Estimates for ideal, clean interfaces

{"formula": "Pt₂Si(101) covered by PtSi(011)", "xc": "surrogate r2SCAN+rVV10", "work of separation [J/m²]": 2.45}
{"formula": "Cr(111) covered by NbO(100)", "xc": "surrogate r2SCAN+rVV10", "work of separation [J/m²]": 3.59}
{"formula": "RuB₂(100) covered by Ti₂AlC(0001)", "xc": "surrogate r2SCAN+rVV10", "work of separation [J/m²]": 4.85}
{"formula": "SiC(110) (F4̄3m) covered by LiI(100)", "xc": "surrogate r2SCAN+rVV10", "work of separation [J/m²]": 0.4}
{"formula": "RbO(001) covered by Ba₄Ta₂O₉(101̄0)", "xc": "surrogate r2SCAN+rVV10", "work of separation [J/m²]": 0.54}
{"formula": "TaNi₂(112) covered by HfSi₂(010)", "xc": "surrogate r2SCAN+rVV10", "work of separation [J/m²]": 4.68}
{"formula": "hexagonal CdSe(112̄0) covered by Mo₅Ge₃(110)", "xc": "surrogate r2SCAN+rVV10", "remark": "this method failed a lab check: work of separation", "work of separation [J/m²]": 1.64}
{"formula": "GaF₃(011̄2) covered by RuB₂(100)", "xc": "surrogate r2SCAN+rVV10", "remark": "this method failed a lab check: work of separation", "work of separation [J/m²]": 1.03}
{"formula": "P63/mmc RhTe(10-10) on P4mm BaTiO3(100)", "xc": "surrogate r2SCAN+rVV10", "remark": "this method failed a lab check: work of separation", "work of separation [J/m²]": 0.48}
{"formula": "ZnSb₂O₆(100) covered by IrF₃(101̄1)", "xc": "surrogate r2SCAN+rVV10", "work of separation [J/m²]": 0.84}
{"formula": "KLuS₂(101̄1) covered by Si(100)", "xc": "surrogate r2SCAN+rVV10", "work of separation [J/m²]": 1.04}
{"formula": "Cmc21 MoP2(010) on R-3m MgCN2(01-12)", "xc": "surrogate r2SCAN+rVV10", "remark": "this method failed a lab check: work of separation", "work of separation [J/m²]": 0.64}
{"formula": "MnO₂(101) covered by La₂Si₂O₇(001)", "xc": "surrogate r2SCAN+rVV10", "work of separation [J/m²]": 1.71}
{"formula": "AgI(110) covered by InF₃(101̄4)", "xc": "surrogate r2SCAN+rVV10", "work of separation [J/m²]": 0.5}
{"formula": "interface between Al(111) and Si-terminated CoSi(111)", "xc": "surrogate r2SCAN+rVV10", "remark": "this method has passed no lab check, and failed one on pairs that react", "work of separation [J/m²]": 3.08}
{"formula": "MgB₂(101̄1) covered by CoSi₂(110)", "xc": "surrogate r2SCAN+rVV10", "work of separation [J/m²]": 2.81}
{"formula": "NaMgF₃(001) covered by YScO₃(001)", "xc": "surrogate r2SCAN+rVV10", "work of separation [J/m²]": 2.02}
{"formula": "NaCl(110) covered by Au₂O₃(110)", "xc": "surrogate r2SCAN+rVV10", "work of separation [J/m²]": 1.28}
{"formula": "BiNbO₄(010) covered by rhombohedral MoS₂(0001)", "xc": "surrogate r2SCAN+rVV10", "work of separation [J/m²]": 0.26}
{"formula": "ε-GaSe(0001) covered by CuS(0001)", "xc": "surrogate r2SCAN+rVV10", "remark": "this method failed a lab check: work of separation", "work of separation [J/m²]": 0.68}
{"formula": "BeSe(110) covered by BaCO₃(001)", "xc": "surrogate r2SCAN+rVV10", "work of separation [J/m²]": 0.34}
{"formula": "ferroelectric orthorhombic HfO₂(100) covered by MnF₂(100)", "xc": "surrogate r2SCAN+rVV10", "work of separation [J/m²]": 1.39}
{"formula": "Co₂Al₉(101) covered by cubic La(111)", "xc": "surrogate r2SCAN+rVV10", "work of separation [J/m²]": 2.86}
{"formula": "P-3m1 ZrS2(0001) on P42/m La2Pd2O5(100)", "xc": "surrogate r2SCAN+rVV10", "work of separation [J/m²]": 0.44}
{"formula": "Al(001) on TaN(10−11) (ε-TaN structure)", "xc": "surrogate r2SCAN+rVV10", "remark": "this method has passed no lab check, and failed one on pairs that react", "work of separation [J/m²]": 2.64}
{"formula": "CoSi₂(110) covered by ScSe(100)", "xc": "surrogate r2SCAN+rVV10", "work of separation [J/m²]": 2.09}
{"formula": "Tc(0001) covered by ZrTe₃(001)", "xc": "surrogate r2SCAN+rVV10", "work of separation [J/m²]": 1.84}
{"formula": "I41/amd MoB(001) on Fm-3m YH2(111)", "xc": "surrogate r2SCAN+rVV10", "work of separation [J/m²]": 2.82}
{"formula": "interface between TiAl(101) and Li-terminated LiAlO₂(101)", "xc": "surrogate r2SCAN+rVV10", "remark": "this method failed a lab check: a work of adhesion's change between two substrates", "work of separation [J/m²]": 1.14}
{"formula": "Cu₂HgSiSe₄(010) covered by bcc W(110)", "xc": "surrogate r2SCAN+rVV10", "remark": "this method failed a lab check: work of separation", "work of separation [J/m²]": 2.1}
{"formula": "Tl(0001) covered by YIr₂(111)", "xc": "surrogate r2SCAN+rVV10", "work of separation [J/m²]": 2.3}
{"formula": "TeO₃(011̄2) covered by LiTl(110)", "xc": "surrogate r2SCAN+rVV10", "remark": "this method failed a lab check: work of separation", "work of separation [J/m²]": 3.64}